# Values estimated by a neural network for materials that may not exist (not simulated directly)

[ML-r2SCAN, quasi-harmonic to first order] Gd₁₃Pd₂Li₃ (space group P6̄m2, No. 187): mean linear thermal expansion at 300 K by r2SCAN = 14 10⁻⁶/K
[ML-r2SCAN meta-GGA] SnMg₂Ba₂Sb (010) surface (space group Cm, No. 8): adsorption energy of H by r2SCAN = -0.6 eV
[ML-r2SCAN+rVV10] PtS(110)/Mg₂V₂O₇(001) (remark: this method failed a lab check): work of separation = 0.7 J/m²
[ML-r2SCAN meta-GGA] BaBe2S3 (space group Immm): mean electron mass = 0.5 electron masses